{"compound": "MgHf4N5", "space_group": "C2/m", "system": "neutral N vacancy, N-rich", "method": "ML-r2SCAN", "formation energy [eV]": 3.99}
{"compound": "Sr4AcSbSe4", "space_group": "I4/m", "system": "neutral Se vacancy, Se-rich", "method": "ML-r2SCAN+rVV10", "formation energy [eV]": 5.13}
{"compound": "AlCr2B2", "space_group": "P4/mbm, #127", "system": "neutral boron vacancy (VB), B-rich", "method": "ML-r2SCAN", "formation energy [eV]": 1.94}
{"compound": "AlFe3", "space_group": "P63/mmc, #194", "system": "neutral aluminum vacancy (VAl), Al-rich", "method": "ML-r2SCAN", "formation energy [eV]": 3.09}
{"compound": "TaAuS2", "space_group": "P63/mmc, #194", "system": "neutral tantalum vacancy (VTa), Ta-rich", "method": "ML-r2SCAN+rVV10", "formation energy [eV]": 5.57}
{"compound": "SnCu4Ni", "space_group": "F-43m, #216", "system": "neutral copper vacancy (VCu), Cu-rich", "method": "ML-r2SCAN", "formation energy [eV]": 0.50}
{"compound": "CuFeSTe", "space_group": "P4/nmm, #129", "system": "neutral tellurium vacancy (VTe), Te-rich", "method": "ML-r2SCAN", "formation energy [eV]": 2.02}
{"compound": "Nb4TaB6", "space_group": "Cmmm, #65", "system": "neutral niobium vacancy (VNb), Nb-rich", "method": "ML-r2SCAN", "formation energy [eV]": 3.58}
{"compound": "Zr2NH2", "space_group": "P-3m1, #164", "system": "neutral nitrogen vacancy (VN), N-rich", "method": "ML-r2SCAN", "formation energy [eV]": 3.42}
{"compound": "Ga6Fe7", "space_group": "R-3m, #166", "system": "neutral iron vacancy (VFe), Fe-rich", "method": "ML-r2SCAN", "formation energy [eV]": 0.88}
{"compound": "Sr2N", "space_group": "R-3m, #166", "system": "neutral nitrogen vacancy (VN), N-rich", "method": "ML-r2SCAN", "formation energy [eV]": 2.39}
{"compound": "ordered Zn0.75Hg0.25Te", "space_group": "P-43m, #215", "system": "neutral tellurium vacancy (VTe), Te-rich", "method": "ML-r2SCAN+rVV10", "formation energy [eV]": 2.23}